Formula & Space group & System & Functional & Remark & Result \\
\hline
trigonal Ti15VSi8 & P-3m1, trigonal & - & ML-DFT-r2SCAN & - & plasma frequency 1.9 eV \\
TaPd2 on top of BeTe(110) & - & - & ML-r2SCAN with HSE06 band edges & this method failed a lab check & electron barrier 1.7 eV \\
orthorhombic SrZnSnSe4 & Ama2, orthorhombic & - & ML-DFT-r2SCAN & - & mean lattice thermal conductivity with one isotope of each element at 300 K by the Boltzmann equation in r2SCAN 1.5 W/(m K) \\
ZnSeTe (Te fraction 0.625)–CdMgS (Cd fraction 0.875) heterointerface on Cd0.4375Mg0.5625S(001) & - & - & ML-HSE06 + spin-orbit coupling & this method failed a lab check & hole barrier from the first layer into the second 1.5 eV \\
Nb3Au2 on ZnS(001) & - & - & ML-r2SCAN with HSE06 band edges & this method failed a lab check & electron barrier 1.2 eV \\
monoclinic MgB2S4O16 & C2/c, monoclinic & (001) surface, from the bulk band edges & ML-DFT-HSE06 & - & ionization potential 10.7 eV \\
hexagonal C14H15CrO2 & P6_3, hexagonal & - & ML-r2SCAN+rVV10 & - & mean electron mass 14 electron masses \\
Y(0001) in contact with Al-ended Ti2AlN(0001) & - & - & ML-r2SCAN+rVV10 & this method failed a lab check & work of separation 2.7 J/m² \\